A fitted model's guesses for materials that may not exist (not first-principles results):

We ran ML-HSE06 hybrid DFT on B₃Br₃H₃N₃ in Pnma and found that its ε_∞ is 2.81.

When the junction between CdS₀.₀₆₂₅Se₀.₉₃₇₅ and Al₀.₉₃₇₅Ga₀.₀₆₂₅As₀.₇₅P₀.₂₅ on GaAs(001) is calculated with ML-HSE06 + SOC (remark: this method failed a lab check), the ΔE_v (first layer relative to the second layer) is -0.15 eV.

We ran ML-HSE06 hybrid DFT on F₅PbY in C2/c and found that its predicted electronic band gap is 6.57 eV.

We ran ML-r2SCAN meta-GGA on CaY₂Zn₂ in P4/mbm and found that its ω_p is 2.70 eV.

We ran ML-r2SCAN meta-GGA on As₂Pt₈Se in P4/mmm and found that its room-temperature resistivity is 44.6 uOhm cm.

When interstitial Cl in HfCl4 in I41/amd (in the growth that favours it most) is calculated with ML-r2SCAN+rVV10 with HSE06 band edges (remark: further charges may be stable), the formation energy ΔE_f with the Fermi level at the center of the bandgap is 1.31 eV.

We ran ML-r2SCAN+rVV10 with HSE06 band edges on a missing sulfur atom in AlInMgS₄ in Pnma (remark: further charges may be stable) and found that its E(0/-) - E_VBM is 3.06 eV.

When 75.8TiO₂·24.2Ga₂O₃ glass is calculated with ML-r2SCAN meta-GGA (remark: a learned potential made the glass), the ε_s is 21.2.

When the MgS₇Y₄ (001) surface in C2/m is calculated with ML-r2SCAN+D4, the ionization energy is 6.02 eV.

When Ag vacancy in Ag3InSeS in I213 is calculated with ML-r2SCAN with HSE06 band edges (remark: further charges may be stable), the E(0/-) - E_VBM is 0.01 eV.

When Ca₅O₁₅Ta₄ in P3̄c1 is calculated with ML-r2SCAN meta-GGA, the ε_∞ (r2SCAN) is 4.24.

When F₃In in C2/m is calculated with ML-r2SCAN meta-GGA, the m_h is 7.0 m_0.